| Compound | Symmetry | System | Theory | Migration barrier [eV] |
|---|---|---|---|---|
| Ir1 Mg1 | P4/mmm, #123 | interstitial magnesium diffusion, path: the easiest | ML-r²SCAN on a learned potential's paths | 0.2 |
| Ga10 La2 Ni1 | I4/mmm, #139 | migration of the gallium vacancy, path: the easiest | ML-r²SCAN on a learned potential's paths | 0.3 |
| TbNiGe | I41md | Tb migration by the vacancy mechanism, path: the easiest | ML-r²SCAN on a learned potential's paths | 2.0 |
| InTaO4 | P2/c | In migration by the vacancy mechanism, charge: 3, path: the easiest | ML-r²SCAN on a learned potential's paths | 2.4 |
| ordered Cd<sub>0.5</sub>Hg<sub>0.5</sub>F<sub>2</sub> | I2<sub>1</sub>2<sub>1</sub>2<sub>1</sub>, #24 | migration of the mercury vacancy, ion charge: 2, path: the easiest | ML-r²SCAN on a learned potential's paths | 1.0 |
| nickel(II) pyrovanadate | C2/m, #12 | migration of the nickel vacancy, ion charge: 2, path: the easiest | ML-HSE06 on a learned potential's paths | 1.1 |
| SmV3O9 | P21/m | Sm migration by the interstitial mechanism, charge: 3, path: the easiest | ML-r²SCAN on a learned potential's paths | 2.1 |
| Cd1 Cr4 S10 Zn3 | P-1, #2 | migration of the zinc vacancy, ion charge: 2, path: the easiest | ML-r²SCAN on a learned potential's paths | 0.9 |